Estimates from a network trained on simulations for possibly hypothetical materials.

tetragonal SrAgPtSb2 (I4/mmm, No. 139)
functional: ML-r2SCAN+rVV10
bulk elastic modulus: 78 GPa